The following values are all machine-learning estimates of the named functional's results, rather than calculations or measurements. Some random noise has been added.

The film-substrate work of separation (including relaxation, with the impurity remaining on the surface where it is more stable) obtained with estimated r²SCAN for the Fe(110)/NaCl(110) interface after the addition of 4.6e14 Mg atoms per square centimetre (remark: not checked against measurements) is 0.5 J/m².
Density functional theory with estimated r2SCAN+rVV10 puts the work of separation after relaxation for the Pd(001)-on-ZnO(10-10) interface carrying 9.5 atoms/nm² of S (remark: this method failed a lab check: a work of adhesion's change between two substrates) at 0.90 J/m².
Entry for Sc(0001) in contact with bixbyite-type In2O3(110) across an interface containing 0.27 ML of O (remark: not checked against measurements): estimated r²SCAN relaxed interfacial work of separation = 5.36 J/m².
We report the estimated r²SCAN work of adhesion (energy per area to part the interface into relaxed surfaces, leaving the impurity where the energy is lower) for a layer of In(101) on a substrate of NiSi(011) with H at 1.18 monolayer coverage sandwiched between them (remark: not checked against measurements) as about 0.39 J/m².
In the case of a film of Rh(111) on O-terminated PtCoO2(0001) with 14.6 atoms of S per square nanometre at the interface (remark: this method has passed no lab check, and failed one on pairs that react), the relaxed interfacial work of separation from estimated r2SCAN+rVV10 is about 0.8 J/m².
With estimated r2SCAN+rVV10, the relaxed separation work for the Pt(001)/RuO2(100) junction incorporating O at an areal density of 6.0 nm^-2 (remark: this method has passed no lab check, and failed one on pairs that react) is 2.2 J/m².
The estimated r2SCAN+rVV10 number for the work of adhesion (energy per area to part the interface into relaxed surfaces, leaving the impurity where the energy is lower) of V(110) on LiTaO3(10-10) with 4.3e14 atoms/cm² of C where the two meet (remark: this method failed a lab check: a work of adhesion's change between two substrates) is about 2.06 J/m².
In this work, the work of separation for In(101)/VB(111) with 0.44 ML of Ti between film and substrate (remark: this method has passed no lab check, and failed one on pairs that react) at the estimated r2SCAN+rVV10 level is 2.7 J/m².
Using estimated r²SCAN, we find that the relaxed work of separation (impurity left on the energetically preferred surface) for NaCl(001) coated with Pb(111), with 0.58 ML of H at the boundary (remark: not checked against measurements) is about 0.1 J/m².
As for the Pt(001)/tetragonal zirconia-type ZrO2(001) junction incorporating F at a dose of 4.6e14 cm^-2 (remark: this method failed a lab check: a work of adhesion's change between two substrates), the relaxed work of separation with estimated r2SCAN+rVV10 comes out at about 1.8 J/m².
Checked the estimated r²SCAN separation energy per unit area (after relaxation, impurity kept on the side that minimizes the energy) for Cd(0001) bonded to β-gallia-type Al2O3(100) with O at a coverage of 0.69 ML in between (remark: not checked against measurements) and got about 0.2 J/m².
Note on the NiAl(110)/Ta2C(01-11) stack with N at a coverage of 2/3 ML between the layers (remark: not checked against measurements): relaxed work of adhesion with estimated r²SCAN is about 1.78 J/m².
The relaxed adhesion energy (work per area to split the interface, minimized over which surface keeps the impurity) that estimated r²SCAN assigns to Bi(0001) bonded to HfSi2(111) with B at 2.00 monolayer coverage in between (remark: not checked against measurements) is 0.4 J/m².
Entry for a layer of Ni(001) on a substrate of baddeleyite-type HfO2(001) with Zr at 0.44 monolayer coverage sandwiched between them (remark: this method failed a lab check: a work of adhesion's change between two substrates): estimated r2SCAN+rVV10 film-substrate work of separation (including relaxation, with the impurity remaining on the surface where it is more stable) = 3.03 J/m².
